Rough figures, taken from calculations and perturbed at random

Within approximate HSE06, a nitrogen–vacancy defect pair (N_{O}–v_{Y}) in C-type yttrium(III) oxide is found to have a (4+/2+) level's depth below the conduction band minimum of 4.67 eV.